Q: What does ML-r2SCAN+rVV10 give for the TiN (100)/single-layer phosphorene junction?
A: The rigid work of separation is 0.93 J m⁻².

Q: What does ML-r2SCAN+rVV10 give for the VS$_2$/single-layer GeS junction?
A: The rigid work of separation is 0.35 J m⁻².

Q: What does ML-r2SCAN+rVV10 give for the Bi (0001)/single-layer α-In$_2$Se$_3$ (octahedral In down) junction?
A: The rigid work of separation is 0.35 J m⁻².

Task: estimate the ML-r2SCAN+rVV10 result for the TiSe$_2$/single-layer SnSe$_2$ junction.
Answer: rigid work of separation 0.24 J m⁻²

Task: estimate the ML-r2SCAN+rVV10 result for the TiSe$_2$/single-layer BiOI junction.
Answer: rigid work of separation 0.24 J m⁻²

Q: What does ML-r2SCAN+rVV10 give for the Rh (110)/single-layer BiOI junction?
A: The rigid work of separation is 1.05 J m⁻².

Q: What does ML-r2SCAN+rVV10 give for the Ta (110)/single-layer BiOBr junction?
A: The rigid work of separation is 0.65 J m⁻².

Task: estimate the ML-r2SCAN+rVV10 result for the CuZn (110)/single-layer Bi$_2$Se$_3$ junction.
Answer: rigid work of separation 1.03 J m⁻²

Task: estimate the ML-r2SCAN+rVV10 result for monolayer WSi2N4 on Ca2N.
Answer: rigid work of separation 0.77 J m⁻²

Q: What does ML-r2SCAN+rVV10 give for the TiC (100)/single-layer ZrSe$_2$ junction?
A: The rigid work of separation is 0.54 J m⁻².

Q: What does ML-r2SCAN+rVV10 give for the VS$_2$/single-layer TiS$_3$ junction?
A: The rigid work of separation is 0.31 J m⁻².

Task: estimate the ML-r2SCAN+rVV10 result for monolayer SnSe on Cr(110).
Answer: rigid work of separation 4.11 J m⁻²